ML estimates for materials that may not exist:

According to ML-r2SCAN+rVV10 with HSE06 band edges, the hexagonal BeO(11$\bar{2}$0)/trigonal Ge$_{2}$Sb$_{2}$Te$_{5}$(0001) heterointerface has a VBO (film relative to the substrate) of -3.9 eV.